Output of a DFT surrogate for possibly hypothetical materials (not first-principles results)

ML-r2SCAN+rVV10 run on Sr3Al3AsSeS5 (P-3m1) finished: estimated band gap = 1.65 eV
ML-DFT-r2SCAN run on WNi₃ (Pca2₁) finished: estimated band gap = 0.00 eV